Surrogate-model predictions

- hexagonal TaSi2(0001)/monoclinic AsS2(100): surrogate r2SCAN+rVV10 (remark: this method failed a lab check: work of separation) work of separation 1.8 J/m²
- Cmc21 BaMgF4(010) on Fm-3m CsF(100): surrogate r2SCAN+rVV10 work of separation 0.5 J/m²